Output of a DFT surrogate (not calculations):

SrMgSi₂O₆ (space group No. 15), substitutional P impurity at the Si site, at the chemical potential limit most favorable to the defect / ML-r2SCAN with HSE06 band edges (remark: further charges may be stable) / defect formation energy at mid-gap: 0.42 eV
Y₃CoSn₃ (space group No. 12), (111̄) slab / ML-RPBE / DFT-RPBE adsorption energy E_ads of O: -1.82 eV
MnPt₄Zn₃ (space group No. 139), (114) slab / ML-r2SCAN meta-GGA / electron work function: 4.89 eV
Li₈TaNb₇O₂₄ (space group No. 146), substitutional W impurity at the Ta site / ML-r2SCAN with HSE06 band edges (remark: further charges may be stable) / trap level Et − Ev (+/0): 4.19 eV
KScO2 (space group R-3m) / ML-HSE06 hybrid DFT / predicted band-gap energy: 5.44 eV
TaFeCoZn (space group No. 164), neutral vacant Co site, Co-rich growth conditions / ML-r2SCAN meta-GGA / E_f: 1.31 eV
Y₅Sr₇ (space group No. 12), neutral vacant Sr site, Sr-rich growth conditions / ML-r2SCAN+rVV10 / E_f: 1.12 eV
YNiOs (space group No. 74), (101) slab / ML-r2SCAN meta-GGA / electron work function: 2.76 eV
amorphous Ta₀.₂₄Ge₀.₃Se₀.₄₆ / ML-r2SCAN meta-GGA (remark: a learned potential made the glass) / static k value: 17.7
lithium scandium tungstate (LiScW₂O₈) (space group No. 164), (0001) slab / ML-r2SCAN meta-GGA / valence band maximum below the vacuum level: 8.27 eV
Bi in Rh at 700 K / ML-r2SCAN meta-GGA / grain-boundary segregation free energy ΔG_seg: -0.92 eV
Ca3Mo2O9 (space group I4/mmm), at 300 K / ML-r2SCAN meta-GGA / phonon thermal conductivity of the isotopically pure crystal: 2.29 W/(m K)
CaBi₂HfO₆ (space group No. 146), (112̄0) slab / ML-r2SCAN meta-GGA / surface energy γ: 0.89 J/m²
GaAs0.1875P0.25Sb0.5625/GaAs0.5P0.5 on In0.0625Al0.9375P(001) / ML-HSE06+SOC (remark: this method failed a lab check) / barrier height for electrons going from GaAs₀.₁₈₇₅P₀.₂₅Sb₀.₅₆₂₅ to GaAs₀.₅P₀.₅: 0.26 eV
La₇Cu₇PtAu₁₂ (space group No. 12) / ML-r2SCAN meta-GGA / incompressibility: 95 GPa
HfCa/amorphous HfO₂ / ML-r2SCAN meta-GGA (remark: a learned potential made the glass) / rigid work of separation: 2.96 J/m²
NaThAgAs₂ (space group No. 156), substitutional Tm impurity at the Na site, at the chemical potential limit most favorable to the defect / ML-r2SCAN+rVV10 with HSE06 band edges (remark: further charges may be stable) / defect formation energy at mid-gap: 1.48 eV
La₂Hf₂Al₂CrRu (space group No. 65) / ML-HSE06 hybrid DFT / predicted band-gap energy: 0.00 eV
amorphous SiO2/HfO2 with an oxide layer of 50% Lu and 50% Sr / ML-r2SCAN meta-GGA (remark: a learned potential made the glass; this method failed a lab check; the HfO2 is largely crystalline) / ΔVt: -0.751 V
NaNbₓSb₁₋ₓO₃ (x = 0.25)–PbSnₓTi₁₋ₓO₃ (x = 0.5) heterointerface, pseudomorphic on SrTiO₃(001) / an ML model of a dielectric-dependent hybrid+SOC (remark: this method failed a lab check) / barrier height for electrons going from NaNb₀.₂₅Sb₀.₇₅O₃ to PbSn₀.₅Ti₀.₅O₃: 0.45 eV
LuHf₄N₅ (space group No. 164), (0001) slab / ML-r2SCAN meta-GGA / surface energy γ: 2.55 J/m²
Sr4CaZnPtAu (space group P63/mmc) / ML-r2SCAN meta-GGA / predicted band-gap energy: 0.00 eV
CaPdCu (space group No. 107), (001) slab / ML-r2SCAN meta-GGA / surface energy γ: 0.83 J/m²
Na16Li8Ag16BrCl39 (space group P-1) / ML-r2SCAN meta-GGA / predicted band-gap energy: 2.90 eV